{"compound": "As2O8Sr3(120)", "space_group": "P2_1/c", "method": "ML-r2SCAN+rVV10", "γ_surf [J/m2]": 0.8}